Machine-learning estimates:

At the ML-DFT-r2SCAN level, tetragonal CdCu2F8 in #97 shows an electron mass (along c) of 2.47 m_e.